Approximate values from a learned model for known or invented materials (not calculations).

[ML-HSE06 hybrid DFT] ZrTi₃O₈ [P2/c, No. 13]: energy of formation = -3.30 eV per atom